A machine-learned model estimated all of the following values to approximate the stated functional; they are not calculations or measurements. Some random noise has been added.

Q: What is the ML-estimated r2SCAN impurity-modified work of separation for the Ag(111)/GeO2(101) (rutile structure) interface with an amount of S equivalent to 0.33 ML (remark: not checked against measurements)? A: about 0.3 J/m².
If you need the work of separation (relaxed separated slabs minus the joined interface, per unit area, with the impurity on its preferred side) for a layer of Ag(111) on a substrate of anti-rutile-type Ti2N(101) with 4.4e14 F atoms per square centimetre sandwiched between them (remark: this method has passed no lab check, and failed one on pairs that react), ML-estimated r2SCAN+rVV10 gives about 1.0 J/m2.
Applied to Pd(001) on W2C(111) (ζ-Fe2N structure) with 9.2 atoms/nm² of O between them (remark: this method has passed no lab check, and failed one on pairs that react), ML-estimated r2SCAN+rVV10 gives the relaxed interfacial work of separation as 1.6 J/m2.
Evaluating the work of separation after relaxation for the Al(111)/B-ended aluminium diboride-type HfB2(0001) interface with 0.78 ML of S (remark: not checked against measurements) with ML-estimated r2SCAN gives 0.96 J/m2.
Modelling an interface holding O at a dose of 2.6e14 cm^-2 between Ru(0001) and TiO2(110) (rutile structure) (remark: this method failed a lab check: a work of adhesion's change between two substrates) with ML-estimated r2SCAN+rVV10, one finds that the relaxed work of adhesion is about 1.64 J/m².
We report the ML-estimated r2SCAN work of separation after relaxation for Al-ended aluminium diboride-type AlB2(0001) covered first with 0.19 ML of N and then with CoAl(110) (remark: not checked against measurements) as 2.30 J/m².
In this work, the work of separation (relaxed, with the impurity staying on whichever surface gives the lower energy) for In(101) on Mo2N(100) (anti-anatase structure) with Cl at an areal density of 8.9 nm^-2 where the two meet (remark: not checked against measurements) at the ML-estimated r2SCAN level is 0.2 J/m2.
